crystal	functional	remark	electron Schottky barrier [eV]
film of TiCu on ZnSe(001)	ML-r²SCAN with HSE06 band edges	this method failed a lab check	0.9
film of ZrNi<sub>3</sub> on BAs(110)	ML-r²SCAN with HSE06 band edges	this method failed a lab check	1.4